Neural-network predictions for real and hypothetical materials (not calculations).

When the Ho-In-Co-Ir compound Ho2In6Co3Ir5 [#166] is calculated with ML-r2SCAN, the plasma frequency is 2.51 eV. When amorphous SiO2/HfO2 with an oxide layer of 75% V and 25% Rb is calculated with ML-r2SCAN (remark: a learned potential made the glass; this method failed a lab check; the HfO2 is largely crystalline), the threshold shift is -0.885 V.